A machine-learned model estimated all of the following values to approximate the stated functional; they are not calculations or measurements. Some random noise has been added.

Our ML-HSE06 estimate of the total complex binding energy (summed formation energies of the neutral constituents minus that of the neutral cluster) for a cluster of three Bi and one Ge substituted next to a vacancy in diamond cubic Si is about 6.02 eV.
For the relaxed separation energy per unit area for an overlayer of Al(111) on tetragonal zirconia-structured HfO2(001) with 3/4 ML of F at the buried interface (remark: this method failed a lab check: a work of adhesion's change between two substrates), the ML-r2SCAN+rVV10 value is about 1.57 J/m2.
The ML-r²SCAN value of the relaxed adhesion energy (work per area to split the interface, minimized over which surface keeps the impurity) for the Ag(001)/TaSi2(11-21) interface after the addition of B at 0.47 monolayer coverage (remark: not checked against measurements) is 1.7 J/m2.
Here the complex binding energy (> 0 is attractive) for neutral defects for the manganese–titanium complex (Mn_i–Ti_i) in hexagonal lanthana (No. 164) is given by ML-HSE06 as about 1.5 eV.
For reference, the ML-r²SCAN work of separation (relaxed separated slabs minus the joined interface, per unit area, with the impurity on its preferred side) for the Cr(110)/NbB(111) junction incorporating B at an areal density of 12.9 nm^-2 (remark: not checked against measurements) is 4.90 J/m2.
For the Sn(100)/polar orthorhombic hafnia-structured ZrO2(110) boundary decorated with 5.4 atoms/nm² of O (remark: not checked against measurements), the work of adhesion (energy per area to part the interface into relaxed surfaces, leaving the impurity where the energy is lower) expected from ML-r²SCAN is about 1.4 J/m2.
For an antimony-for-germanium substitution complexed with a carbon-for-oxygen substitution in α-quartz germanium dioxide, the binding energy (positive if they attract) (between neutral defects) expected from ML-HSE06 is 3.01 eV.
ML-r²SCAN relaxed adhesion energy (work per area to split the interface, minimized over which surface keeps the impurity) for Co(0001) in contact with PtCoO2(01-12) across an interface containing a sheet density of 5.8e14 Cr atoms per cm² (remark: not checked against measurements): 2.6 J/m2.
Our ML-HSE06 estimate of the binding energy (positive if they attract) (between neutral defects) for an interstitial Au atom paired with an interstitial vanadium atom in cubic Y2O3 (Ia-3) is 3.1 eV.
The short answer is that the ML-HSE06 association energy (energy cost of separating the pair) for neutral defects for the Ni–Pd complex (Niᵢ–Pd(Al)) in 2H-AlN is 2.5 eV.
Method: ML-r²SCAN; property: best-site segregation energy (interface minus semiconductor interior); structure: the Cl_i defect at the buried interface of Pt3Si (cementite type)-covered SiGe(110) (remark: an idealized interface); value: -3.8 eV.
Applied to the Ca_W-Bi_S associate in 2H-WS2 (P63/mmc, No. 194), ML-HSE06 gives the E_b (positive means attraction) for neutral defects as 0.67 eV.
In ML-HSE06, the binding energy (positive if they attract) (between neutral defects) associated with a Sn$_\text{Si}$-C$_\text{i}$ pair in zinc-blende Si$_{0.5}$Ge$_{0.5}$ (F-43m, ordered mixed crystal) is 0.6 eV.
The ML-r2SCAN+rVV10 result for the interfacial work of separation (both surfaces relaxed, impurity retained by the one that binds it more strongly) of rutile-structured TiO2(110) coated with Al(001), with O at a dose of 1.3e15 cm^-2 at the boundary (remark: this method failed a lab check: a work of adhesion's change between two substrates) is 2.5 J/m2.
